Surrogate-model predictions

1. P-421c Pd4Se(100) on P63/mmc Zn(0001): estimated r2SCAN+rVV10 work of separation W_sep 3.1 J m-2
2. Cr(110) on a VB(101) (CrB structure) substrate: estimated r2SCAN+rVV10 (remark: this method has passed no lab check, and failed one on pairs that react) work of separation W_sep 4.4 J m-2
3. Co2FeAl(111)/TiO2(101) [P42/mnm]: estimated r2SCAN+rVV10 (remark: this method failed a lab check: work of separation) work of separation W_sep 1.9 J m-2
4. Ti3B4(001)/Nb6C5(11-1): estimated r2SCAN+rVV10 work of separation W_sep 3.8 J m-2
5. TbNiSb(100)/InSb(100): estimated r2SCAN+rVV10 work of separation W_sep 1.7 J m-2
6. Cmc21 Gd3GaO6(110) on Fd-3m Y2Ti2O7(100): estimated r2SCAN+rVV10 work of separation W_sep 1.4 J m-2
7. LaSe(100)/SiC(100) [F-43m]: estimated r2SCAN+rVV10 (remark: this method failed a lab check: work of separation) work of separation W_sep 3.4 J m-2
8. CuAu(110)/PtSb(10-11): estimated r2SCAN+rVV10 work of separation W_sep 2.2 J m-2
9. I4/mmm WSi2(101) on Cmcm CrB(010): estimated r2SCAN+rVV10 work of separation W_sep 4.4 J m-2
10. Al(111)/PrCuS2(001): estimated r2SCAN+rVV10 (remark: this method failed a lab check: work of separation) work of separation W_sep 0.9 J m-2
11. TiGe2(111)/Ba3Nb2O8(01-12): estimated r2SCAN+rVV10 (remark: this method failed a lab check: work of separation) work of separation W_sep 0.7 J m-2
12. Zn(0001) on an YF3(001) (β-YF3 structure) substrate: estimated r2SCAN+rVV10 (remark: this method failed a lab check: a work of adhesion's change between two substrates) work of separation W_sep 0.4 J m-2
13. R-3m PdCoO2(01-15) on Im-3m W(100): estimated r2SCAN+rVV10 work of separation W_sep 4.5 J m-2
14. Fm-3m CoSi2(110) on P-3m1 ZrS2(0001): estimated r2SCAN+rVV10 (remark: this method failed a lab check: work of separation) work of separation W_sep 0.7 J m-2
15. Pt2Si(100)/BaNb4O6(100): estimated r2SCAN+rVV10 work of separation W_sep 2.6 J m-2
16. V(110)/HfSe3(001): estimated r2SCAN+rVV10 (remark: this method failed a lab check: work of separation) work of separation W_sep 2.6 J m-2
17. CuZn(110) on LaInO3(100) (orthorhombic perovskite structure): estimated r2SCAN+rVV10 (remark: this method failed a lab check: a work of adhesion's change between two substrates) work of separation W_sep 1.2 J m-2
18. ScSi(111)/Cr3Si(100): estimated r2SCAN+rVV10 work of separation W_sep 3.5 J m-2
19. Fm-3m Al(110) on I-42d ZnCN2(110): estimated r2SCAN+rVV10 (remark: this method failed a lab check: work of separation) work of separation W_sep 0.7 J m-2
20. Zr3Si(110)/Cs(110): estimated r2SCAN+rVV10 work of separation W_sep 0.8 J m-2
21. CoAl(110) on a MoO3(100) (molybdite structure) substrate: estimated r2SCAN+rVV10 (remark: this method failed a lab check: a work of adhesion's change between two substrates) work of separation W_sep 1.5 J m-2
22. Im-3m Na(110) on I-42d CuAlTe2(110): estimated r2SCAN+rVV10 (remark: this method failed a lab check: work of separation) work of separation W_sep 0.9 J m-2
23. Hf2Te(001)/SrMg2N2(0001): estimated r2SCAN+rVV10 (remark: this method failed a lab check: work of separation) work of separation W_sep 1.1 J m-2
24. I4/mmm HfH2(101) on P63/mmc V2GaC(0001): estimated r2SCAN+rVV10 work of separation W_sep 3.5 J m-2
25. YP(100)/InGaN2(010) [wurtzite (10-10)]: estimated r2SCAN+rVV10 (remark: this method failed a lab check: work of separation) work of separation W_sep 1.3 J m-2
26. NdZn(100)/MoP(10-10): estimated r2SCAN+rVV10 work of separation W_sep 2.9 J m-2
27. In(101)/SrTiN2(001): estimated r2SCAN+rVV10 (remark: this method failed a lab check: work of separation) work of separation W_sep 0.8 J m-2
28. Na(110) on a PdSi(111) (MnP structure) substrate: estimated r2SCAN+rVV10 (remark: this method has passed no lab check, and failed one on pairs that react) work of separation W_sep 1.4 J m-2
29. BP(110)/ThNiSn(110): estimated r2SCAN+rVV10 work of separation W_sep 2.3 J m-2
30. CuS(0001)/WP2(021): estimated r2SCAN+rVV10 work of separation W_sep 1.3 J m-2
31. TiAl(101) on a ZrSi2(001) (C49 structure) substrate: estimated r2SCAN+rVV10 (remark: this method has passed no lab check, and failed one on pairs that react) work of separation W_sep 3.1 J m-2
32. Pnma CaH2(001) on R-3m Ba3Nb2O8(0001): estimated r2SCAN+rVV10 work of separation W_sep 0.6 J m-2